compound, symmetry, system, theory, remark, charge-state transition level (0/-) referenced to the VBM [eV]
CdRbF3, "Pnma, orthorhombic", rhodium replacing cadmium, ML-r²SCAN+rVV10 with HSE06 band edges, further charges may be stable, 5.35
ZrSnC2, I-42d, Zr vacancy, ML-HSE06, further charges may be stable, 1.30
Ag2HgGeS4, I-4, Hg vacancy, ML-r²SCAN with HSE06 band edges, further charges may be stable, 0.33
spinel Mg2GeO4, -, silver replacing germanium, ML-r²SCAN with HSE06 band edges, further charges may be stable, 2.58
RbSbP2S6, Cmmm, Cl on S's site, ML-r²SCAN+rVV10 with HSE06 band edges, further charges may be stable, 1.65
PdNiHf2Sb2, "I-42d, tetragonal", nitrogen replacing antimony, ML-HSE06, further charges may be stable, 0.27
La2O2Se, P-3m1, Ti on La's site, ML-HSE06, further charges may be stable, 2.82
Sr6SeS5, "C2/m, monoclinic", arsenic replacing selenium, ML-HSE06, further charges may be stable, 1.48
Cu2CdSiS4, Pc, Cu vacancy, ML-HSE06, further charges may be stable, 0.11
Sr2MnMoAsWO14, P21/c, interstitial O, ML-r²SCAN with HSE06 band edges, further charges may be stable, 2.26
ordered Mg0.5Zn0.5Se, "I-42d, tetragonal", magnesium-site vacancy, ML-HSE06, further charges may be stable, 1.09
B3 SrSe, -, magnesium replacing strontium, ML-HSE06, further charges may be stable, 3.90
SnSiO4, Cmmm, Sn vacancy, ML-HSE06, further charges may be stable, 1.67
C17H17NTe4Zn, "C2, monoclinic", nitrogen-site vacancy, ML-HSE06, further charges may be stable, 1.95
ZrF4, "P2_1/c, monoclinic", sulfur replacing fluorine, ML-HSE06, further charges may be stable, 5.22
B2O3, "C2/m, monoclinic", oxygen-site vacancy, ML-DD-RSH-CAM, further charges may be stable, 8.95
AlScCO, "P6_3mc, hexagonal", nitrogen replacing oxygen, ML-r²SCAN with HSE06 band edges, further charges may be stable, 0.07
ZnMg2S3, "Cc, monoclinic", lithium replacing magnesium, ML-r²SCAN with HSE06 band edges, further charges may be stable, 1.03
ordered Mg0.5Zn0.5Te0.5Se0.5, "R3m, rhombohedral", carbon replacing tellurium, ML-HSE06, further charges may be stable, 0.48
CuNaO, "I4/mmm, tetragonal", hydrogen interstitial defect, ML-HSE06, further charges may be stable, 1.71
YH12C12F13, "Pc, monoclinic", oxygen replacing fluorine, ML-DD-RSH-CAM, further charges may be stable, 4.18
Sn3Mg2O8, "P6_3mc, hexagonal", magnesium on the tin site, ML-HSE06, further charges may be stable, 1.30
CsTaB2O6, Pmn21, Ti on Ta's site, ML-HSE06, further charges may be stable, 1.30
V2Te2O9, "P2_1/c, monoclinic", silicon replacing vanadium, ML-r²SCAN with HSE06 band edges, further charges may be stable, 1.17